formula, space group, case, method, remark, result
orthorhombic NdNiAl4, "Cmcm, No. 63", -, ML-r2SCAN, -, product of resistivity and electron mean free path along the most favourable axis 12.8 ×10⁻¹⁶ Ω m²
Sc7Ti4SiB14C14, Fmm2, -, ML-r2SCAN, -, dip reflectance 34.5 %
Y6WO12, R-3, "V on W's site, in the growth that favours it most", ML-r²SCAN with HSE06 band edges, further charges may be stable, "formation energy (charge -1, Fermi level at VBM) 3.16 eV"
tetragonal Ba2ZnUO6, "I4/mmm, No. 139", -, ML-r2SCAN, -, energy offset ΔE to the next same-spin valence band 0.100 eV
Ca5La3Y2Pt5, Pmmm, -, ML-r2SCAN, -, ⟨ε2^inter⟩ (800–2500 nm) 32.6
MnCr3Re3Pd24, Pm, -, ML-r2SCAN, -, ⟨ε2^inter⟩ (800–2500 nm) 61.9
RbYTe2, R-3m, -, ML-r²SCAN+rVV10, -, widest phononic band gap 4 cm⁻¹
amorphous Zr44Y32Si24 oxide, -, -, ML-r²SCAN+rVV10, a learned potential made the glass, ⟨CN_cation⟩ 5.92
orthorhombic HoPdGe, "Pnma, No. 62", -, ML-r2SCAN, -, elastic stiffness C66 47.4 GPa
orthorhombic Cu2MgSnTe4, "Pmn2_1, No. 31", -, ML-r²SCAN+rVV10, -, valence-band density-of-states effective mass 1.05 m_e
rhombohedral Co4Ga3Al, "R3, No. 146", -, ML-r2SCAN, -, bulk resistivity × electron mean free path 27.0 ×10⁻¹⁶ Ω m²
tetragonal Ir2Cr3Zn, "P4mm, No. 99", -, ML-r2SCAN, -, L* value 81.5
In(101) on Ti-ended TiB2(0001) (aluminium diboride structure), -, -, ML-r²SCAN+rVV10, this method failed a lab check, work of adhesion (capped at twice the metal surface energy) 1.04 J/m^2
orthorhombic Zr2MnIn2I12, "Cmm2, No. 35", -, ML-r²SCAN+rVV10, -, widest phononic band gap 16 cm⁻¹
monoclinic Sc5Pd6, "C2/m, No. 12", -, ML-r2SCAN, -, cohesive energy per atom 4.92 eV atom⁻¹
monoclinic Ca2PtGa2, "C2/m, No. 12", -, ML-r2SCAN, -, "optical dielectric constant (real part, 633 nm) -5.4"
rhombohedral Fe3U(PTe4)6, "R3, No. 146", -, ML-r²SCAN+U, -, lower limit of lattice thermal conductivity 0.291 W/mK
Y2SeS2, Immm, -, ML-r²SCAN+rVV10, -, elastic stiffness C44 14.4 GPa
tetragonal BiMgTaO6, "P4_2nm, No. 102", -, ML-r²SCAN+U, -, specific isochoric heat capacity cv at T = 298 K 0.337 J/(g K)
tetragonal Fr2SbCl5, "I4mm, No. 107", -, ML-r²SCAN+rVV10 shifted to the HSE06 gap, -, long-wavelength refractive index 1.81
SrY3Zn4, P4/mmm, -, ML-r2SCAN, -, maximum plasma frequency 4.03 eV
monoclinic Ga2IrPtAu2, "Cc, No. 9", -, ML-r2SCAN, -, intensity reflection coefficient at 550 nm 53.9 %
SrCdHo2Sb2Se2, I4/mmm, -, ML-r2SCAN, -, ρ_calc 6.89 g cm⁻³
trigonal Mg14Sc7F12C9, "P-3m1, No. 164", -, ML-r2SCAN, -, ρ_calc 3.36 g cm⁻³
monoclinic strontium gallate (SrGa2O4), "P2_1, No. 4", -, ML-r²SCAN shifted to the HSE06 gap, -, νd 41.7
hexagonal LaZrMn4Al2, "P-6m2, No. 187", -, ML-r2SCAN, "probably metallic, and in good metals electrons carry most of the heat", lower limit of lattice thermal conductivity 0.85 W/mK
Zr2Ni6H7Pd8Rh8, Pm, -, ML-r2SCAN, -, ⟨ε2^inter⟩ (800–2500 nm) 52.7
rhombohedral Ta2W5, "R-3m, No. 166", -, ML-r2SCAN, -, "optical dielectric constant (real part, 633 nm) -1.6"
KP6N3, P63mc, (10-10) surface, ML-r2SCAN, -, directionally averaged tensile surface stress 0.03 N/m
Mn4Ag6Sb5Se5, P-62m, -, ML-r2SCAN, -, spectral width of the hyperbolic regime 0.007 eV
monoclinic Ca3Sb5Te2AsPb4, "P2/m, No. 10", -, ML-r²SCAN+rVV10, -, λ at the reflectance dip 490 nm
trigonal Sc3S4, "P-3m1, No. 164", -, ML-r2SCAN, -, volume per atom 20.6 A^3/atom